Approximate values from a learned model for known or invented materials (not simulated directly):

formula; theory; remark; E-modulus [GPa]
amorphous Sn50Ta50 oxide; ML-r²SCAN+rVV10; a learned potential made the glass; 108